Output of a DFT surrogate for known or invented materials (not calculations)

crystal & space group & case & theory & remark & result \\
\hline
orthorhombic In4PdEu & Cmcm & - & ML-r2SCAN & - & shear modulus 29.3 GPa \\
Ti4Sb3P & C2/m & Ti and Sb on each other's sites, charge: 0 & ML-r2SCAN & - & formation energy of a pair of neighbouring anti-site defects 3.78 eV \\
V3Rh on ZnS(001) & - & - & ML-r²SCAN with HSE06 band edges & this method failed a lab check & n-type Schottky barrier height 1.18 eV \\
tetragonal MgZnSe2 & I-42d & - & ML-r2SCAN & - & electronic contribution to the dielectric constant from r2SCAN 5.16 \\
melt-quenched amorphous Fe0.73Co0.16Sc0.11 & - & - & ML-r2SCAN & a learned potential made the glass & energy of formation ΔE_f 0.05 eV/atom \\
monoclinic Ta3Cl7(001) slab & P21/c & - & ML-r2SCAN & - & γ_surf 0.07 J/m2 \\
monoclinic Ca3Ba2Ge2N6(101) slab & C2/m & - & ML-r2SCAN & - & γ_surf 0.81 J/m2 \\
orthorhombic Bi2GaNb2SrBO12(100) slab & Cmc21 & from the bulk band edges & ML-HSE06 & - & ionisation energy 7.84 eV \\